Approximate values from a learned model for materials that may not exist (not simulated directly):

## LuZr4Si4 (space group I4_1/acd)
ML-DFT-r2SCAN results
energy of formation: -0.88 eV per atom

## Sr24Ti7SiO40 (space group I-4m2)
ML-DFT-r2SCAN results
mean electron mass: 2.04 electron masses

## ScMnCu4Al2 (space group P4/mmm)
ML-DFT-r2SCAN results
plasma frequency: 4.85 eV

## Cs2Nd4Nb4S3O26 (space group P1)
ML-DFT-r2SCAN results
electronic permittivity: 3.28

## Cu9PtBi2 (space group P4/mmm)
ML-DFT-r2SCAN results
energy of formation: 0.08 eV per atom

## Ru (0001) on CoSi (001)
ML-r2SCAN+rVV10 results
remark: this method failed a lab check
work of separation: 4.39 J/m²

## fcc Rh, isolated Sb solute atom
ML-DFT-r2SCAN results
heat of solution from its element: -0.50 eV

## Mg2PN3 (space group Cmc2_1)
ML-DFT-r2SCAN results
mean linear thermal expansion at 300 K: 5.4 ppm/K